Estimated by a model fitted to DFT

Fm-3m Fe3Si(110) on P4mm PbTiO3(100)
functional: ML-estimated r2SCAN+rVV10
remark: this method failed a lab check: work of separation
work of separation: 1.63 J/m²

orthorhombic potassium peroxide (010) with a cubic TiW(110) [bcc (110)] overlayer
functional: ML-estimated r2SCAN+rVV10
remark: this method failed a lab check: work of separation
work of separation: 0.86 J/m²

TiN(001) on Re-ended ReB2(0001) (rhenium diboride structure)
functional: ML-estimated r2SCAN+rVV10
remark: this method has passed no lab check, and failed one on pairs that react
work of separation: 2.96 J/m²

cubic nickel monoaluminide (110) with an orthorhombic Ti6Ge5(011) overlayer
functional: ML-estimated r2SCAN+rVV10
work of separation: 2.96 J/m²

cubic aluminum arsenide (111)A with a hexagonal hafnium(0001) overlayer
functional: ML-estimated r2SCAN+rVV10
remark: this method failed a lab check: work of separation
work of separation: 2.51 J/m²

Cmcm ZrSi(111) on Pnma IrSi(011)
functional: ML-estimated r2SCAN+rVV10
work of separation: 2.87 J/m²

orthorhombic ScAlN2(110) [wurtzite (10-10)] with a full-Heusler Co2FeAl(110) overlayer
functional: ML-estimated r2SCAN+rVV10
remark: this method failed a lab check: work of separation
work of separation: 1.95 J/m²

rhombohedral perovskite LaCuO3(01-12) with a MAX-phase Ti2GaN(0001) overlayer
functional: ML-estimated r2SCAN+rVV10
work of separation: 8.51 J/m²

Pt3Sn(111) on N-ended Ta2N(11−21) (ε-Fe2N structure)
functional: ML-estimated r2SCAN+rVV10
remark: this method has passed no lab check, and failed one on pairs that react
work of separation: 2.26 J/m²

V(110) on Ta2B(101) (CuAl2 structure)
functional: ML-estimated r2SCAN+rVV10
remark: this method has passed no lab check, and failed one on pairs that react
work of separation: 5.05 J/m²

β-BeO2H2(101) with a body-centered cubic niobium(111) overlayer
functional: ML-estimated r2SCAN+rVV10
remark: this method failed a lab check: work of separation
work of separation: 1.26 J/m²

cubic lanthanum antimonide (100) with a γ-Ni(100) overlayer
functional: ML-estimated r2SCAN+rVV10
work of separation: 2.39 J/m²

lead(001) deposited on Zr-ended zirconium tin carbide (0001)
functional: ML-estimated r2SCAN+rVV10
remark: this method has passed no lab check, and failed one on pairs that react
work of separation: 2.54 J/m²

hexagonal yttrium diboride (11-20) with a face-centered cubic aluminum(110) overlayer
functional: ML-estimated r2SCAN+rVV10
work of separation: 2.97 J/m²

orthorhombic red lead (100) with a B2 LiTl(110) overlayer
functional: ML-estimated r2SCAN+rVV10
remark: this method failed a lab check: work of separation
work of separation: 1.79 J/m²

rhombohedral LiRhO2(0001) with an orthorhombic ruthenium diarsenide (001) overlayer
functional: ML-estimated r2SCAN+rVV10
work of separation: 1.03 J/m²